ML-r2SCAN gives Tb₂RhSi₃ [P6₃/mmc, No. 194] an elastic tensor component C12 of 78 GPa.
ML-r²SCAN+rVV10 gives AgSb₃ [Im3̄, No. 204] an elastic tensor component C11 of 93 GPa.
ML-r2SCAN gives LaMgSiBiP [P2₁/m, No. 11] a root mean square (RMS) electron velocity on the Fermi surface of 5.7 ×10⁵ m/s.
ML-r2SCAN gives Al₆Mg₅In [Cmmm, No. 65] a bandgap calculated with spin–orbit coupling (SOC) of 0.0 eV.